ML estimates for possibly hypothetical materials (not simulated directly)

| Crystal | Space group | Case | Functional | Remark | Transition level above valence band (0/-1) [eV] |
|---|---|---|---|---|---|
| TiSnO4 | I4_1/a | Cl replacing O | ML-HSE06 | further charges may be stable | 4.08 |
| Mg2(BO3)F | Pnma | C replacing O | ML-DD-RSH-CAM | further charges may be stable | 5.29 |